Neural-network predictions for materials that may not exist.

[ML-r²SCAN with HSE06's shift] non-crystalline Y₀.₅₂Zr₀.₂₆Al₀.₂₂O₁.₆₃ (remark: a learned potential made the glass; this method failed a lab check): estimated Tauc gap = 5.4 eV